{"compound": "amorphous AlN on Ga2AsP", "method": "ML-r²SCAN with hybrid band edges", "remark": "a learned potential made the glass; this method failed a lab check", "ΔEc (insulator relative to the semiconductor) [eV]": 0.7}
{"compound": "amorphous Y0.9Pr0.1O1.5 on 4H-SiC", "method": "ML-r²SCAN with hybrid band edges", "remark": "a learned potential made the glass; this method failed a lab check; 4f levels left out", "ΔEc (insulator relative to the semiconductor) [eV]": -0.2}